Values estimated by a neural network for known or invented materials.

With ML-DFT-r2SCAN, we obtain for Nb2Mn (I4/mmm) a T_vis of a 10 nm film of 10 %. With ML-DFT-r2SCAN, we obtain for Mg4Cu4Pd3PtN4 (F-43m) a T_vis of a 10 nm film of 39 %. With ML-DFT-r2SCAN, we obtain for Cr3Ti (Pm-3n) a T_vis of a 10 nm film of 15 %. Calculations on Sc6As2Te3S (C2/m) with ML-DFT-r2SCAN yield a T_vis of a 10 nm film of 49 %. Calculations on Ca9LaCr3Pd2 (P3) with ML-DFT-r2SCAN yield a T_vis of a 10 nm film of 43 %. With ML-DFT-r2SCAN, we obtain for Ag6SnMn5 (C2/m) a T_vis of a 10 nm film of 29 %. With ML-DFT-r2SCAN, we obtain for Ag2InMg3 (R-3m) a T_vis of a 10 nm film of 18 %. Calculations on Ca3AuIn3Sb2 (P-62m) with ML-DFT-r2SCAN yield a T_vis of a 10 nm film of 21 %.